Values estimated by a neural network for real and hypothetical materials:

## Pb3GeO5 in P21, F replacing O (FO)
ML-DD-RSH-CAM results
remark: further charges may be stable
transition level above valence band (+1/0): 3.77 eV